Estimates for ideal, clean interfaces

| Formula | Method | Remark | Work of separation [J/m²] |
|---|---|---|---|
| AlTi₄N₃(0001) (P6₃/mmc) on a Pr₂O₂S(0001) (P3̄m1) substrate | estimated r²SCAN+rVV10 | this method failed a lab check: work of separation | 2.13 |